Machine-learning estimates, not calculations

Compound	Theory	Remark	Result
Cr(110) on Ga2O3(11−20) (corundum structure)	estimated r2SCAN+rVV10	this method failed a lab check: a work of adhesion's change between two substrates	reversible work per unit area to separate the interface into two free surfaces 2.8 J/m^2
P63/mmc V2AlC(10-10) on P63/mmc PdTe(10-10)	estimated r2SCAN+rVV10	-	work per unit area to separate the interface into two free surfaces 1.4 J/m^2
LaTaO4(001)/Ho2O2Se(01-11)	estimated r2SCAN+rVV10	-	work per unit area to separate the interface into two free surfaces 1.1 J/m^2
PrPt2(110)/KPrO2(10-14)	estimated r2SCAN+rVV10	this method failed a lab check: work of separation	work per unit area to separate the interface into two free surfaces 1.1 J/m^2
AlP(111)B/RaF2(111)	estimated r2SCAN+rVV10	-	work per unit area to separate the interface into two free surfaces 1 J/m^2
Bi2Al4O9(100)/CoF2(100)	estimated r2SCAN+rVV10	-	work per unit area to separate the interface into two free surfaces 0.4 J/m^2
film of Mo(110) on monazite-structured LaPO4(001)	estimated r2SCAN+rVV10	this method failed a lab check: a work of adhesion's change between two substrates	reversible work per unit area to separate the interface into two free surfaces 1.1 J/m^2
Pb(001) on YOF(0001) (rhombohedral oxyfluoride structure)	estimated r2SCAN+rVV10	this method failed a lab check: a work of adhesion's change between two substrates	reversible work per unit area to separate the interface into two free surfaces 0.3 J/m^2
film of Nb(110) on Ca-ended orthorhombic perovskite-structured CaZrO3(010)	estimated r2SCAN+rVV10	this method failed a lab check: a work of adhesion's change between two substrates	reversible work per unit area to separate the interface into two free surfaces 1.4 J/m^2
Pa(110)/CaZnF4(101)	estimated r2SCAN+rVV10	this method failed a lab check: work of separation	work per unit area to separate the interface into two free surfaces 2.7 J/m^2
Pnnm CuSe2(010) on Fm-3m HfB12(110)	estimated r2SCAN+rVV10	-	work per unit area to separate the interface into two free surfaces 2.4 J/m^2
FeNi3(100)/CaZn2As2(0001)	estimated r2SCAN+rVV10	this method failed a lab check: work of separation	work per unit area to separate the interface into two free surfaces 2.4 J/m^2
NbSe2(0001)/TbN(100)	estimated r2SCAN+rVV10	this method failed a lab check: work of separation	work per unit area to separate the interface into two free surfaces 1 J/m^2
Cu(001) on Si-ended Mo5Si3(110) (W5Si3 structure)	estimated r2SCAN+rVV10	this method has passed no lab check, and failed one on pairs that react	reversible work per unit area to separate the interface into two free surfaces 3.2 J/m^2
R-3m PtCoO2(0001) on Fm-3m NdSb(100)	estimated r2SCAN+rVV10	-	work per unit area to separate the interface into two free surfaces 3.8 J/m^2
Pnma PdGe(011) on P63mc InN(10-10)	estimated r2SCAN+rVV10	this method failed a lab check: work of separation	work per unit area to separate the interface into two free surfaces 2.4 J/m^2
Y3Ge4(001)/PtIn2(111)	estimated r2SCAN+rVV10	-	work per unit area to separate the interface into two free surfaces 1.7 J/m^2
Pd3S(111)/Ga4GeO8(20-1)	estimated r2SCAN+rVV10	this method failed a lab check: work of separation	work per unit area to separate the interface into two free surfaces 0.9 J/m^2
Ta5Si3(110)/Cu(111)	estimated r2SCAN+rVV10	-	work per unit area to separate the interface into two free surfaces 3.7 J/m^2
R-3c Ni3C(10-14) on Pm-3m SrHg(100)	estimated r2SCAN+rVV10	-	work per unit area to separate the interface into two free surfaces 2.8 J/m^2
Ag(111)/KAlF4(102)	estimated r2SCAN+rVV10	this method failed a lab check: work of separation	work per unit area to separate the interface into two free surfaces 0.3 J/m^2
TiGe2(001)/AuSn(10-10)	estimated r2SCAN+rVV10	-	work per unit area to separate the interface into two free surfaces 1.4 J/m^2
Pbcn V2C(110) on I41/a HfGeO4(001)	estimated r2SCAN+rVV10	this method failed a lab check: work of separation	work per unit area to separate the interface into two free surfaces 2.9 J/m^2
GdGaO3(100)/HfSe3(001)	estimated r2SCAN+rVV10	-	work per unit area to separate the interface into two free surfaces 0.6 J/m^2
AgAlS2(103)/SiSe2(100)	estimated r2SCAN+rVV10	-	work per unit area to separate the interface into two free surfaces 0.3 J/m^2
Fm-3m TiN(100) on R-3m KSmS2(10-11)	estimated r2SCAN+rVV10	this method failed a lab check: work of separation	work per unit area to separate the interface into two free surfaces 0.4 J/m^2
Ta3S2(010)/CaS(100)	estimated r2SCAN+rVV10	this method failed a lab check: work of separation	work per unit area to separate the interface into two free surfaces 0.3 J/m^2
C2/c LaNbO4(110) on P-6m2 InSe(0001)	estimated r2SCAN+rVV10	-	work per unit area to separate the interface into two free surfaces 0.3 J/m^2
P6/mmm HfB2(10-11) on Pm-3n Cr3Si(110)	estimated r2SCAN+rVV10	-	work per unit area to separate the interface into two free surfaces 5 J/m^2
film of Pt(111) on FeB-structured HfSi(210)	estimated r2SCAN+rVV10	this method has passed no lab check, and failed one on pairs that react	reversible work per unit area to separate the interface into two free surfaces 4.8 J/m^2
tetragonal YSi2(001)/LaH2(110)	estimated r2SCAN+rVV10	-	work per unit area to separate the interface into two free surfaces 1.5 J/m^2
LiC(011)/Ba2HfS4(001)	estimated r2SCAN+rVV10	-	work per unit area to separate the interface into two free surfaces 0.5 J/m^2